Q: What does ML-r²SCAN give for CrB on β-Ga2O3(-201)?
A: The interface energy per unit area is 1.77 J/m².

Q: What does ML-r²SCAN give for RhSi/GaN(0001)?
A: The interface energy per unit area is 1.56 J/m².

Q: What does ML-r²SCAN give for YSb on Ga2AsP(110)?
A: The interface energy per unit area is 0.41 J/m².

Q: What does ML-r²SCAN give for Zr₂Ag/ZnS(001)?
A: The interface energy per unit area is -0.97 J/m².

Task: estimate the ML-r²SCAN result for Lu5Si3 on Si(111), with segregated H.
Answer: interface energy per unit area 0.58 J/m²

Task: estimate the ML-r²SCAN result for Ta₂Se/4H-SiC(0001).
Answer: interface energy per unit area 1.31 J/m²

Task: estimate the ML-r²SCAN result for α-FeSi2 on GaSb(001).
Answer: interface energy per unit area 1.73 J/m²

Task: estimate the ML-r²SCAN result for VRh3 on AlGaAs2(001).
Answer: interface energy per unit area 0.45 J/m²

Task: estimate the ML-r²SCAN result for HfPd3 on c-BN(001).
Answer: interface energy per unit area 4.39 J/m²

Task: estimate the ML-r²SCAN result for HfRu on AlGaN2(10-10).
Answer: interface energy per unit area 1.02 J/m²

Q: What does ML-r²SCAN give for Mo/AlSb(110)?
A: The interface energy per unit area is 1.18 J/m².

Task: estimate the ML-r²SCAN result for NbN/Ge(100).
Answer: interface energy per unit area 0.82 J/m²

Task: estimate the ML-r²SCAN result for ErGa₃/AlGaAs₂(001).
Answer: interface energy per unit area 0.14 J/m²

Task: estimate the ML-r²SCAN result for YSe/Si(111), with segregated C.
Answer: interface energy per unit area 0.43 J/m²

Q: What does ML-r²SCAN give for MoN/InGaP₂(110)?
A: The interface energy per unit area is -2.15 J/m².

Task: estimate the ML-r²SCAN result for IrSn2 on InAs(110).
Answer: interface energy per unit area 0.81 J/m²

Task: estimate the ML-r²SCAN result for NbO on diamond(001).
Answer: interface energy per unit area 2.84 J/m²

Q: What does ML-r²SCAN give for AuAl₂/Cd₂SeTe(001)?
A: The interface energy per unit area is 0.67 J/m².

Q: What does ML-r²SCAN give for HfB₂/β-Ga₂O₃(2̄01)?
A: The interface energy per unit area is -1.55 J/m².

Task: estimate the ML-r²SCAN result for Au₃In/Cd₂SeTe(001).
Answer: interface energy per unit area 0.37 J/m²

Q: What does ML-r²SCAN give for TiAl/ZnTe(001)?
A: The interface energy per unit area is 0.66 J/m².

Task: estimate the ML-r²SCAN result for AuCu/GaP(100).
Answer: interface energy per unit area 0.85 J/m²

Task: estimate the ML-r²SCAN result for Ni₂In/InGaP₂(001).
Answer: interface energy per unit area 0.03 J/m²

Task: estimate the ML-r²SCAN result for Ti₃Cu₄/ZnO(0001̄).
Answer: interface energy per unit area -3.02 J/m²

Task: estimate the ML-r²SCAN result for Ti₃Cu₄/4H-SiC(0001).
Answer: interface energy per unit area 1.10 J/m²

Task: estimate the ML-r²SCAN result for Ni₂B/BAs(001).
Answer: interface energy per unit area 1.39 J/m²

Task: estimate the ML-r²SCAN result for TiRh₃/BP(001).
Answer: interface energy per unit area 0.93 J/m²

Q: What does ML-r²SCAN give for ScCo/Ge(110)?
A: The interface energy per unit area is -0.20 J/m².

Q: What does ML-r²SCAN give for Ti₃Pt/InGaAs₂(110)?
A: The interface energy per unit area is 0.17 J/m².

Q: What does ML-r²SCAN give for AuPb₂/O-terminated diamond(110)?
A: The interface energy per unit area is 1.84 J/m².

Task: estimate the ML-r²SCAN result for Ni on H-terminated diamond(110).
Answer: interface energy per unit area 1.58 J/m²

Task: estimate the ML-r²SCAN result for Ti3Cu4 on Cd2SeTe(001).
Answer: interface energy per unit area -0.22 J/m²